Output of a DFT surrogate for materials that may not exist (not first-principles results):

1. monolayer HfSe2 on Co(0001): ML-r²SCAN+rVV10 unrelaxed work of separation W_sep 1.03 J m-2
2. single-layer WS2 on a CoSi2(110) electrode: ML-r²SCAN+rVV10 unrelaxed work of separation W_sep 0.45 J m-2
3. single-layer phosphorene on a PdTe2 electrode: ML-r²SCAN+rVV10 unrelaxed work of separation W_sep 0.33 J m-2
4. single-layer PtTe2 on a Cr(110) electrode: ML-r²SCAN+rVV10 unrelaxed work of separation W_sep 2.00 J m-2
5. single-layer α-In2Se3 (tetrahedral In down) on a 1T-TaSe2 electrode: ML-r²SCAN+rVV10 unrelaxed work of separation W_sep 0.25 J m-2
6. single-layer InSe on a NbC(100) electrode: ML-r²SCAN+rVV10 unrelaxed work of separation W_sep 0.53 J m-2
7. single-layer WSSe (S side down) on a HfSiS electrode: ML-r²SCAN+rVV10 unrelaxed work of separation W_sep 0.29 J m-2
8. single-layer PtSe2 on a NbSe2 electrode: ML-r²SCAN+rVV10 unrelaxed work of separation W_sep 0.31 J m-2